According to ML-r²SCAN, AgZn₄Ga intermetallic in No. 216 has a free-carrier plasma frequency of 7.47 eV.
At the ML-r²SCAN level, glassy tantalum silicon yttrium oxynitride (Si/(Ta+Si+Y) = 0.34, Y/(Ta+Si+Y) = 0.2, N/(N+O) = 0.4) (remark: a learned potential made the glass) shows a ΔEf of -2.28 eV atom⁻¹.
According to ML-r²SCAN, the (102̄) surface plane of La₂NI₃ in No. 4 has an E_surf of 0.13 J m⁻².
At the ML-HSE level, a missing calcium atom (v(Ca)) in Ca₁₂Ga₅As₉P₄ in No. 8 (remark: further charges may be stable) shows a (+/0) level relative to the valence band maximum of 0.03 eV.
At the ML-r²SCAN level, La₂GeNbN₅ in No. 36 shows an εs of 58.2.
At the ML-r2SCAN+rVV10 level, Te and Ge on each other's sites in Ge2B3TeSe7 in P4/mbm (charge: 0) shows a formation energy of a pair of neighbouring anti-site defects of 1.85 eV.
At the ML-r2SCAN+U level, CdInGeMnO₆ in No. 2 shows a ΔHf of -1.82 eV atom⁻¹.
At the ML-HSE level, substitutional magnesium on the rubidium site (Mg(Rb)) in Rb₆La₅Y₂In₃S₁₈ in No. 31 (remark: further charges may be stable) shows a (0/-) level relative to the valence band maximum of 2.74 eV.